Estimates from a network trained on simulations for known or invented materials (not simulated directly).

At the ML-r²SCAN with HSE06 band edges level, the O vacancy in Ba$_7$GeTa$_{16}$O$_{48}$ (P31m) (remark: further charges may be stable) shows an acceptor level (−1/0) above E$_v$ of 4.04 eV. At the ML-DFT-r2SCAN level, CoAs on a GaN(000$\bar{1}$) substrate shows an interface energy per unit area of 1.64 J/m².